Surrogate-model predictions

When Al (100) on top of HfSiS (001) is calculated with surrogate r2SCAN+rVV10, the work of separation W<sub>sep</sub> is 0.45 J/m².
We ran surrogate r2SCAN+rVV10 on Pt (110) on top of trigonal SiO<sub>2</sub> (01-11) (remark: this method failed a lab check: work of separation) and found that its work of separation W<sub>sep</sub> is 1.41 J/m².
We ran surrogate r2SCAN+rVV10 on Zn(0001) on Ti2N(110) (anti-rutile structure) (remark: this method has passed no lab check, and failed one on pairs that react) and found that its work of separation W<sub>sep</sub> is 2.77 J/m².
We ran surrogate r2SCAN+rVV10 on SnTe (110) on top of RbI (110) and found that its work of separation W<sub>sep</sub> is 0.24 J/m².
When Fm-3m PbS(100) on I-42d CdSnP2(100) is calculated with surrogate r2SCAN+rVV10, the work of separation W<sub>sep</sub> is 0.38 J/m².
When the Ba (110)/BaSO<sub>4</sub> (100) interface is calculated with surrogate r2SCAN+rVV10 (remark: this method failed a lab check: a work of adhesion's change between two substrates), the work of separation W<sub>sep</sub> is 0.9 J/m².
We ran surrogate r2SCAN+rVV10 on the Sn (100)/NaF (110) interface (remark: this method failed a lab check: a work of adhesion's change between two substrates) and found that its work of separation W<sub>sep</sub> is 0.37 J/m².
When BaMg<sub>2</sub>As<sub>2</sub> (0001) on top of GaP (110) is calculated with surrogate r2SCAN+rVV10, the work of separation W<sub>sep</sub> is 0.83 J/m².
We ran surrogate r2SCAN+rVV10 on P-3m1 CaMg2Bi2(0001) on P-3m1 CaZn2As2(0001) and found that its work of separation W<sub>sep</sub> is 0.92 J/m².
We ran surrogate r2SCAN+rVV10 on the Li (110)/VB (111) interface (remark: this method has passed no lab check, and failed one on pairs that react) and found that its work of separation W<sub>sep</sub> is 2.18 J/m².
We ran surrogate r2SCAN+rVV10 on bcc W (110) on top of Na<sub>2</sub>HgO<sub>2</sub> (110) (remark: this method failed a lab check: work of separation) and found that its work of separation W<sub>sep</sub> is 2.82 J/m².
When Zr (0001) on top of YI<sub>3</sub> (0001) is calculated with surrogate r2SCAN+rVV10 (remark: this method failed a lab check: work of separation), the work of separation W<sub>sep</sub> is 0.61 J/m².
We ran surrogate r2SCAN+rVV10 on Y<sub>2</sub>BiO<sub>2</sub> (101) on top of TlInS<sub>2</sub> (0001) (remark: this method failed a lab check: work of separation) and found that its work of separation W<sub>sep</sub> is 1 J/m².
When the Ce (111)/Li<sub>3</sub>PO<sub>4</sub> (110) interface is calculated with surrogate r2SCAN+rVV10 (remark: this method failed a lab check: a work of adhesion's change between two substrates), the work of separation W<sub>sep</sub> is 0.91 J/m².
We ran surrogate r2SCAN+rVV10 on RuO<sub>2</sub> (100) on top of BaS (100) (remark: this method failed a lab check: work of separation) and found that its work of separation W<sub>sep</sub> is 0.94 J/m².
We ran surrogate r2SCAN+rVV10 on CaCl<sub>2</sub> (010) on top of GaSb (110) and found that its work of separation W<sub>sep</sub> is 0.67 J/m².
When TbZn (110) on top of Ti<sub>5</sub>Si<sub>3</sub> (10-10) is calculated with surrogate r2SCAN+rVV10, the work of separation W<sub>sep</sub> is 3.1 J/m².
We ran surrogate r2SCAN+rVV10 on Fm-3m NaBr(100) on I-42d CuInTe2(001) and found that its work of separation W<sub>sep</sub> is 0.13 J/m².
When RhSi (110) on top of RbF (100) is calculated with surrogate r2SCAN+rVV10 (remark: this method failed a lab check: work of separation), the work of separation W<sub>sep</sub> is 0.54 J/m².
We ran surrogate r2SCAN+rVV10 on NiSi<sub>2</sub> (111) on top of BeO (11-20) (remark: this method failed a lab check: work of separation) and found that its work of separation W<sub>sep</sub> is 0.46 J/m².
When the Pb (111)/AlF<sub>3</sub> (11−20) interface is calculated with surrogate r2SCAN+rVV10 (remark: this method failed a lab check: a work of adhesion's change between two substrates), the work of separation W<sub>sep</sub> is 0.24 J/m².
When NdSe (100) on top of orthorhombic SrZrO<sub>3</sub> (101) is calculated with surrogate r2SCAN+rVV10 (remark: this method failed a lab check: work of separation), the work of separation W<sub>sep</sub> is 1.55 J/m².
We ran surrogate r2SCAN+rVV10 on Ta<sub>2</sub>C (01-11) on top of Li<sub>2</sub>PdO<sub>2</sub> (001) (remark: this method failed a lab check: work of separation) and found that its work of separation W<sub>sep</sub> is 2.23 J/m².
When Ga(010) on CaMoO4(112) (scheelite structure) is calculated with surrogate r2SCAN+rVV10 (remark: this method failed a lab check: a work of adhesion's change between two substrates), the work of separation W<sub>sep</sub> is 0.62 J/m².